Output of a DFT surrogate for known or invented materials (not simulated directly).

When Co1 Ni5 O12 Se1 Zn1 (space group P-31c) is calculated with ML-r2SCAN+U, the widest phonon gap is 12 cm-1.

We ran ML-r2SCAN meta-GGA on As5 Cu3 Ga2 Li3 Si8 (space group P21/c) and found that its widest phonon gap is 19 cm-1.

We ran ML-r2SCAN meta-GGA on Fe15 Ti1 (space group Pm-3m) and found that its widest phonon gap is 3 cm-1.

When Al1 In1 S2 Te2 Zn1 (space group P1) is calculated with ML-r2SCAN+rVV10, the widest phonon gap is 65 cm-1.

We ran ML-r2SCAN meta-GGA on Ru2 Y5 Zn1 (space group R-3m) and found that its widest phonon gap is 2 cm-1.

When Al1 Fr1 S5 Sc2 (space group P1) is calculated with ML-r2SCAN+rVV10, the widest phonon gap is 23 cm-1.

We ran ML-r2SCAN+U on Co1 Cu2 O6 Se1 (space group C2/c) and found that its widest phonon gap is 10 cm-1.

When Mg3 Nb2 O8 (space group P21/c) is calculated with ML-r2SCAN+U, the widest phonon gap is 56 cm-1.

When Mg3 Mn1 P4 (space group Pmn21) is calculated with ML-r2SCAN+U, the widest phonon gap is 12 cm-1.

When NaLaOsH6 (space group F-43m) is calculated with ML-r2SCAN meta-GGA, the widest phonon gap is 732 cm-1.

We ran ML-r2SCAN meta-GGA on In1 Sn2 Sr1 (space group Cmcm) and found that its widest phonon gap is 3 cm-1.

When Rh1 Ru1 Ti1 (space group Pnma) is calculated with ML-r2SCAN meta-GGA, the widest phonon gap is 0 cm-1.